At the ML-r2SCAN+rVV10 with HSE06 band edges level, the Bi(01-12)–single-layer h-BN interface (remark: this method failed a lab check) shows an electron injection barrier of 2.90 eV. At the ML-r2SCAN+rVV10 level, the Tl(0001)–SrO-terminated SrTiO3(001) interface (remark: this method failed a lab check) shows a work of separation (WoS) of 0.52 J m⁻². According to ML-r2SCAN+rVV10, the (001) facet of V3Dy2Li9S12O3 in I-42m, No. 121 has a γ_surf of 0.46 J m⁻². According to an ML model of a dielectric-dependent hybrid+SOC, β-Al0.25Ga1.75O3/β-Al1.25In0.25Ga0.5O3 on β-Al1.5Ga0.5O3(010) (remark: this method failed a lab check) has a conduction-band offset (β-Al1.25In0.25Ga0.5O3 minus β-Al0.25Ga1.75O3) of 0.47 eV. According to ML-r2SCAN+rVV10, CdTlCl2F in P21/m, No. 11 has a ΔHf of -1.64 eV atom⁻¹. According to ML-r2SCAN+rVV10, two-layer FeTe2 (remark: this method failed a lab check) has an interlayer separation energy of 0.446 J m⁻². According to ML-r2SCAN+rVV10 with HSE06 band edges, ScNiSb(110)/SnO2(101) has a valence-band offset (ScNiSb minus SnO2) of 3.17 eV. According to ML-r2SCAN+U, FeZn2Be3O6 in P-1, No. 2 has a predicted energy gap of 1.98 eV. At the ML-r2SCAN level, Pb2Pd4MgGd in I4/mmm, No. 139 shows a plasma frequency of 4.55 eV. According to an ML model of a dielectric-dependent hybrid+SOC, BiYO3/SrHfO3 on KSbO3(001) (remark: this method failed a lab check) has a conduction-band offset (SrHfO3 minus BiYO3) of 1.16 eV. According to ML-r2SCAN, Sn2Cu2Pr in P4/nmm, No. 129 has a plasma frequency of 4.61 eV. According to ML-r2SCAN, the (110) facet of CoHfSb in F-43m, No. 216 has a γ_surf of 1.94 J m⁻².